Output of a DFT surrogate for real and hypothetical materials (not simulated directly)

Crystal & Space group & Case & Theory & Remark & Result \\
\hline
amorphous 95.8TiO2·4.2Al2O3 & - & - & ML-r2SCAN+rVV10 & a learned potential made the glass & ΔE_f -3.29 eV atom⁻¹ \\
BaY2Si6 & P-3c1 & - & ML-r²SCAN & - & bulk elastic modulus 73 GPa \\
Zn3GaCu3As2S5 & Cm & - & ML-r²SCAN & without LO-TO splitting & highest Γ-point phonon frequency 346 cm⁻¹ \\
KBr(110)–Na(110) interface & - & - & ML-r2SCAN+rVV10 with HSE06 band edges & - & barrier height Φ_Bn 0.94 eV \\
P-3m1 MgBe2N2(0001)/F-43m LiZnN(110) & - & - & ML-r2SCAN+rVV10 & this method failed a lab check & separation work 1.41 J/m2 \\
NiPt2O6 & P-31m & - & ML-r2SCAN+U & without LO-TO splitting & highest Γ-point phonon frequency 632 cm⁻¹ \\
Mg2SiTe2Se & Cmc2_1 & (100) face & ML-r²SCAN & - & ionization potential 5.43 eV \\
C4H4ILiO5 & P2_1/c & (11-2) face, from the bulk band edges & ML-r2SCAN+rVV10 & - & ionization potential 6.20 eV \\